Surrogate-model predictions

When Hf on the Ga sublattice immediately neighbouring the Li_Ga substitutional defect in wurtzite GaN in P63mc is calculated with ML-estimated HSE06, the binding energy for E_F pinned at mid-gap is 1.19 eV. We ran ML-estimated HSE06 on arsenic on the oxygen site next to substitutional sulfur on the oxygen sublattice in rock-salt MgO and found that its binding energy (positive if they attract) (As_O(0) + S_O(0) → As_O–S_O(0)) is 0.47 eV. We ran ML-estimated HSE06 on Be on Al's site next to Sn on Al's site in wurtzite AlN and found that its pair binding energy at total charge +1 is 0.14 eV. When the Li_i defect in the first coordination shell of the Cr_i defect in diamond cubic Si in Fd-3m is calculated with ML-HSE06, the binding energy for E_F pinned at mid-gap is -0.17 eV. We ran surrogate HSE06 on Cl on Si's site next to P on C's site in 4H-SiC and found that its pair binding energy (Cl_Si(-2) + P_C(+1) → Cl_Si–P_C(-1)) is 2.13 eV. We ran ML-estimated HSE06 on a complex of a Fe atom occupying a Ga site and a Ti atom occupying a Ga site in β-Ga2O3 and found that its binding energy (attraction positive) for Fe_Ga(0) + Ti_Ga(+1) → Fe_Ga–Ti_Ga(+1) is 0.05 eV. We ran surrogate HSE06 on a complex of an extra Ga atom between lattice sites and the W-on-Ga substitution at nearest-neighbour separation in InGaZnO4 in P2/m (an ordered alloy) and found that its pair binding energy (W_Ga(+1) + Ga_i(+1) → W_Ga–Ga_i(+2)) is 0.13 eV. We ran ML-predicted HSE06 on Ta at a site normally held by Hf in the first coordination shell of Te on the O sublattice in baddeleyite-type HfO2 and found that its energy lowering upon pairing, Ta_Hf(0) + Te_O(0) → Ta_Hf–Te_O(0) is 0.58 eV. We ran ML-estimated HSE06 on a complex of silicon substituting for yttrium and a copper atom at an interstitial site in bixbyite Y2O3 and found that its pair binding energy (Si_Y(+1) + Cu_i(+2) → Si_Y–Cu_i(+3)) is 0.59 eV. We ran estimated HSE06 on the Cu_Ga-Li_Ga complex in zinc-blende GaAs in F-43m and found that its binding energy (Fermi level at the valence band's top) is 0.44 eV. When Br on O's site next to Y on Al's site in α-Al2O3 is calculated with ML-estimated HSE06, the binding energy (positive if they attract) (Br_O(-1) + Y_Al(0) → Br_O–Y_Al(-1)) is 0.5 eV. When a single Nb atom replacing La adjacent to a single Y atom replacing La in hexagonal La2O3 is calculated with surrogate HSE06, the binding energy when E_F lies at the conduction band's bottom is -0.01 eV. We ran ML-HSE06 on Mn at a site normally held by Zr in the first coordination shell of a single Na atom replacing Hf in Hf0.5Zr0.5O2 in hafnia's polar orthorhombic form, with Hf and Zr in alternate (001) planes and found that its fixed-charge binding energy for Mn_Zr(+1) + Na_Hf(0) → Mn_Zr–Na_Hf(+1) is 0.74 eV. When a complex of a nitrogen atom occupying an oxygen site and a N_i interstitial in litharge-type SnO is calculated with ML-estimated HSE06, the neutral binding energy is 1.66 eV. When a nearest-neighbor pair of a Mg atom occupying a Si site and Ga in place of one O atom in α-quartz SiO2 is calculated with ML-predicted HSE06, the binding energy (positive if they attract) (Ga_O(+1) + Mg_Si(-1) → Ga_O–Mg_Si(0)) is 5.28 eV. When one Cl atom in place of a host O atom in the first coordination shell of As occupying one Cu site in cuprite (Cu2O) is calculated with estimated HSE06, the association energy for As_Cu(0) + Cl_O(-1) → As_Cu–Cl_O(-1) is 0.54 eV. When the Na_Zn-Na_Zn pair in zinc-blende ZnS in F-43m is calculated with ML-HSE06, the binding energy (positive if they attract) (between neutral defects) is -0.03 eV. When substitutional Ge on the Mo sublattice paired with Hf replacing a Mo atom in bulk 2H-MoS2 is calculated with ML-estimated HSE06, the binding energy of the neutral pair is 0.17 eV. When a S_O substitution paired with Te replacing an O atom in α-quartz GeO2 is calculated with ML-estimated HSE06, the binding energy, neutral complex from neutral partners is 0.44 eV. When a complex of Be substituting for Si and a Mg_Hf substitution in hafnon (HfSiO4) is calculated with ML-estimated HSE06, the binding energy (positive if they attract) (Be_Si(0) + Mg_Hf(-2) → Be_Si–Mg_Hf(-2)) is 0.62 eV. When the 1NN complex of substitutional Ag on the W site with O substituting for Se in bulk 2H-WSe2 is calculated with ML-estimated HSE06, the neutral binding energy is 0.54 eV. We ran ML-HSE06 on one C atom in an interstitial position next to one Zr atom in place of a host B atom in h-BN and found that its binding energy of the +2 complex is -0.02 eV. When one Zn atom in place of a host Zr atom with substitutional Ta on the Zr site as its nearest neighbour in monoclinic ZrO2 in P21/c is calculated with ML-HSE06, the binding energy (positive if they attract) (Ta_Zr(+1) + Zn_Zr(+1) → Ta_Zr–Zn_Zr(+2)) is 0.03 eV. When Te at a site normally held by O as a nearest neighbour of substitutional Ga on the In site in bixbyite In2O3 is calculated with ML-predicted HSE06, the binding energy when E_F lies at the conduction band's bottom is 0.71 eV. When a complex of H at an interstitial site and the Ag-on-Ge substitution at nearest-neighbour separation in germanium is calculated with ML-HSE06, the binding energy evaluated at the valence band's top is 0.86 eV. We ran estimated HSE06 on an Ag atom occupying an In site paired with interstitial Li in zinc-blende InP and found that its binding energy (positive if they attract) (Fermi level at the valence band's top) is 0.31 eV. When the first-neighbour pair formed by the B_Si substitutional defect and Be at a site normally held by Ge in zinc-blende SiGe (an ordered alloy) is calculated with ML-HSE06, the binding energy of the -1 complex is -0.61 eV. When Sn on the Ti site next to a H atom at an interstitial site in anatase TiO2 in I41/amd is calculated with ML-HSE06, the binding energy associated with Sn_Ti(0) + H_i(+1) → Sn_Ti–H_i(+1) is 0.01 eV. We ran surrogate HSE06 on the Mn-on-Ti substitution as a nearest neighbour of interstitial Be in tetragonal SrTiO3 in I4/mcm and found that its energy gain upon Mn_Ti(+2) + Be_i(+2) → Mn_Ti–Be_i(+4) is -0.07 eV. When the C-on-Al substitution adjacent to the Cr interstitial in zinc-blende AlAs is calculated with ML-predicted HSE06, the fixed-charge binding energy (q = 0) is 1.35 eV. We ran surrogate HSE06 on a single Zr atom replacing Be and Li substituting for Be side by side in wurtzite BeO and found that its binding energy associated with Li_Be(-1) + Zr_Be(0) → Li_Be–Zr_Be(-1) is 0.41 eV. We ran estimated HSE06 on F on N's site next to interstitial Co in Si2N2O in Cmc21 and found that its binding energy (positive if they attract) (F_N(+2) + Co_i(+1) → F_N–Co_i(+3)) is -1.46 eV.